ML estimates for known or invented materials (not first-principles results):

Task: estimate the ML-r²SCAN result for the Ba–Sr antisite pair in BaSr$_2$CuSi$_2$O$_8$ (P$\bar{3}$m1) (charge: 0).
Answer: energy to exchange two nearby atoms 0.50 eV

Task: estimate the ML-r²SCAN result for C-B-Ta glass (31 at.% B and 15 at.% Ta, balance C) (remark: a learned potential made the glass).
Answer: density 7.44 g/cm³